non-crystalline Si20.8B13.3Al1.8O64.2
functional: ML-r2SCAN with HSE06's shift
remark: a learned potential made the glass; this method failed a lab check
estimated Eg (Tauc): 8.02 eV

non-crystalline Al20.3Ta10.3Nb3.8O65.6
functional: ML-r2SCAN with HSE06's shift
remark: a learned potential made the glass; this method failed a lab check
estimated Eg (Tauc): 4.58 eV

non-crystalline Si25.3Zr6.5Mg2.4O65.9
functional: ML-r2SCAN with HSE06's shift
remark: a learned potential made the glass; this method failed a lab check
estimated Eg (Tauc): 5.93 eV

amorphous Hf48Si32Mg10Ba10 oxide
functional: ML-r2SCAN with HSE06's shift
remark: a learned potential made the glass; this method failed a lab check
estimated Eg (Tauc): 5.88 eV

amorphous Hf46Ta22Ni16Ti16 oxide
functional: ML-r2SCAN with HSE06's shift
remark: a learned potential made the glass; this method failed a lab check
estimated Eg (Tauc): 4.35 eV

amorphous Sb57Fe43
functional: ML-r2SCAN with HSE06's shift
remark: a learned potential made the glass; this method failed a lab check
estimated Eg (Tauc): 1.36 eV

amorphous Co60Si40 oxynitride with 50% N
functional: ML-r2SCAN with HSE06's shift
remark: a learned potential made the glass; this method failed a lab check
estimated Eg (Tauc): 3.37 eV

amorphous Hf67Al17Ca16 oxide
functional: ML-r2SCAN with HSE06's shift
remark: a learned potential made the glass; this method failed a lab check
estimated Eg (Tauc): 5.62 eV

amorphous Ga63In37 oxide
functional: ML-r2SCAN with HSE06's shift
remark: a learned potential made the glass; this method failed a lab check
estimated Eg (Tauc): 2.62 eV

amorphous Al53La31Zr16 oxide
functional: ML-r2SCAN with HSE06's shift
remark: a learned potential made the glass; this method failed a lab check
estimated Eg (Tauc): 5.65 eV

non-crystalline Zn25.5Si16.3O58.2
functional: ML-r2SCAN with HSE06's shift
remark: a learned potential made the glass; this method failed a lab check
estimated Eg (Tauc): 3.71 eV

non-crystalline P/Nb-doped ZrO2 (11 cation % P and 11 cation % Nb)
functional: ML-r2SCAN with HSE06's shift
remark: a learned potential made the glass; this method failed a lab check
estimated Eg (Tauc): 4.63 eV

amorphous Mg51Hf49 oxide
functional: ML-r2SCAN with HSE06's shift
remark: a learned potential made the glass; this method failed a lab check
estimated Eg (Tauc): 5.54 eV

non-crystalline Ta14.6Hf12.7Al4.4O68.4
functional: ML-r2SCAN with HSE06's shift
remark: a learned potential made the glass; this method failed a lab check
estimated Eg (Tauc): 4.87 eV

non-crystalline (Y0.74Al0.26)2O3
functional: ML-r2SCAN with HSE06's shift
remark: a learned potential made the glass; this method failed a lab check
estimated Eg (Tauc): 5.43 eV

amorphous Mg39Si54Se7
functional: ML-r2SCAN with HSE06's shift
remark: a learned potential made the glass; this method failed a lab check
estimated Eg (Tauc): 1.88 eV

non-crystalline Al/La-doped Ta2O5 (14 cation % Al and 9 cation % La)
functional: ML-r2SCAN with HSE06's shift
remark: a learned potential made the glass; this method failed a lab check
estimated Eg (Tauc): 4.78 eV

non-crystalline Si32.9Zr2.5O52.3N12.3
functional: ML-r2SCAN with HSE06's shift
remark: a learned potential made the glass; this method failed a lab check
estimated Eg (Tauc): 4.79 eV

non-crystalline (Si0.38Hf0.36Zr0.26)O2
functional: ML-r2SCAN with HSE06's shift
remark: a learned potential made the glass; this method failed a lab check
estimated Eg (Tauc): 5.58 eV

non-crystalline Si28.2B5.2Ca3.7O52.8N10.1
functional: ML-r2SCAN with HSE06's shift
remark: a learned potential made the glass; this method failed a lab check
estimated Eg (Tauc): 5.95 eV

amorphous Al59Y41 oxide
functional: ML-r2SCAN with HSE06's shift
remark: a learned potential made the glass; this method failed a lab check
estimated Eg (Tauc): 5.71 eV

amorphous Hf72Ge28 oxide
functional: ML-r2SCAN with HSE06's shift
remark: a learned potential made the glass; this method failed a lab check
estimated Eg (Tauc): 5.27 eV

non-crystalline titanium-indium-tellurium-selenium (44 at.% Ti, 7 at.% In, 17 at.% Te and 32 at.% Se)
functional: ML-r2SCAN with HSE06's shift
remark: a learned potential made the glass; this method failed a lab check
estimated Eg (Tauc): 1.82 eV

amorphous Ge39Se33Te28
functional: ML-r2SCAN with HSE06's shift
remark: a learned potential made the glass; this method failed a lab check
estimated Eg (Tauc): 0.76 eV